Formula; Symmetry; Case; Functional; Remark; Result
intermetallic ReAl2Sn; P21/c; -; ML-r²SCAN; -; ΔE_f -0.11 eV atom⁻¹
PbSnO3; C2/c; -; ML-r2SCAN+U and HSE06; -; static ε_r 22.0
R-3m SmSI(0001) on Fd-3m Si(100); -; -; ML-r2SCAN+rVV10; this method failed a lab check; work of interfacial separation 0.23 J/m2
HfTiS6 (hafnium titanium sulfide); P21; (001) face, from the bulk band edges; ML-HSE06; -; ionization potential (IP) 6.22 eV